{"formula": "Ca₂MgNi₂", "sg": "Immm, orthorhombic", "case": "neutral missing Ca atom, Ca-rich conditions", "xc": "ML-DFT-r2SCAN", "defect formation energy [eV]": 2.0}
{"formula": "RaMgCr₂O₈", "sg": "R3̄, rhombohedral", "xc": "ML-DFT-r2SCAN", "electronic permittivity": 3.5}
{"formula": "Pnma MoO3(100) on I-42d CuInSe2(101)", "xc": "ML-r²SCAN+rVV10 with HSE06 band edges", "valence offset (film less substrate) [eV]": -2.4}
{"formula": "Ca₅Al₂Bi₆", "sg": "P4̄c2, tetragonal", "xc": "ML-r²SCAN+rVV10", "bulk modulus [GPa]": 39}
{"formula": "Si14H15FN2O2S", "sg": "P-1", "xc": "ML-DFT-HSE06", "predicted band gap [eV]": 3.4}
{"formula": "AgCuSnTe₃ (112)", "sg": "P2₁/m, monoclinic", "xc": "an ML model of the study of adsorption in HSE06+D4 (starting from r²SCAN's structures)", "adsorption energy of OH by HSE06+D4 [eV]": 0.6}
{"formula": "Al₇Ge₃₃", "sg": "Cmcm, orthorhombic", "xc": "ML-DFT-r2SCAN", "plasma frequency [eV]": 2.0}
{"formula": "Ir₂P(100) covered by MgAu(110)", "xc": "ML-r²SCAN+rVV10", "remark": "this method failed a lab check", "work of separation [J/m²]": 3.6}
{"formula": "GdThB3C7", "sg": "Cmm2", "xc": "ML-DFT-HSE06", "predicted band gap [eV]": 0.0}
{"formula": "V(110) on Ta-ended Ta2N(0001) (ε-Fe2N structure)", "xc": "ML-r²SCAN+rVV10", "remark": "this method failed a lab check", "work of separation [J/m²]": 5.7}
{"formula": "amorphous Ta₄₃La₂₁B₂₀Cu₁₆ alloy", "xc": "ML-DFT-r2SCAN", "remark": "a learned potential made the glass", "density [g/cm³]": 10.6}
{"formula": "Y₂NiSiO₆", "sg": "C2/c, monoclinic", "xc": "ML-HSE06, on the structure from r²SCAN+U", "electronic permittivity": 3.7}
{"formula": "MgP₂ (102̄)", "sg": "P2₁/c, monoclinic", "xc": "ML-RPBE", "adsorption energy of N by RPBE [eV]": 0.6}
{"formula": "ScPt₃(111)/SrIn₂O₄(001)", "xc": "ML-r²SCAN+rVV10 with HSE06 band edges", "remark": "this method failed a lab check", "electron barrier [eV]": 0.5}
{"formula": "Rb₃AuO(110) covered by RbDyS₂(112̄0)", "xc": "ML-r²SCAN+rVV10", "remark": "this method failed a lab check", "work of separation [J/m²]": 0.8}
{"formula": "SrMg₃Be₅NiO₁₀", "sg": "P3m1, trigonal", "xc": "ML-r²SCAN+U", "shear modulus [GPa]": 109}